At the ML-DFT-r2SCAN level, K2SrCdF6 (space group P21/c, monoclinic) (remark: without LO-TO splitting) shows an ω_max(Γ) of 440 1/cm. According to ML-r2SCAN+rVV10, Be5Te4S (space group Imm2, orthorhombic) has a m_h of 0.43 mₑ. At the ML-r2SCAN+rVV10 level, Ge2As3H3O7F8 (space group Cmcm, orthorhombic) (at a temperature of 300 K) shows a lattice thermal conductivity without isotope scattering of 1.46 W/mK. According to ML-r2SCAN with hybrid band edges, amorphous Nb0.8Zr0.2O2.4 on 4H-SiC (remark: a learned potential made the glass; this method failed a lab check) has a conduction band offset (Nb0.8Zr0.2O2.4 relative to 4H-SiC) of -0.16 eV.